ML-r2SCAN+rVV10 predicts that Cs2KPS4 (space group #57) has a valence-band hole effective mass of 2.8 m₀.
ML-r2SCAN with HSE06 band edges gives a mercury-on-calcium antisite defect (HgCa) in Ca2Hg3CdO6 (space group #164) (remark: further charges may be stable) a transition level ε(+/0) measured from the VBM of 0.6 eV.
ML-r2SCAN meta-GGA predicts that Ag2PdF5 (space group C2/c) (remark: without LO-TO splitting) has a maximum zone-center phonon frequency (no LO-TO splitting) of 525 cm⁻¹.
ML-r2SCAN+rVV10 predicts that hexagonal AlN (10-10) on top of tetragonal NbIr (101) (remark: this method failed a lab check) has a work of separation of 3.1 J/m2.
ML-HSE06 hybrid DFT gives Zr7Cd7Bi7N15 (space group R-3m) a predicted bandgap energy of 0.0 eV.
ML-r2SCAN+rVV10 gives C6H8CdClO3As (space group #15) a predicted bandgap energy of 4.1 eV.
ML-r2SCAN+rVV10 predicts that amorphous magnesium hafnium oxide (Mg0.61Hf0.39O1.39) (remark: a learned potential made the glass) has an elastic modulus (E) of 137 GPa.
ML-r2SCAN meta-GGA gives Ba3IrS5 (space group #193) an enthalpy of formation of -1.7 eV per atom.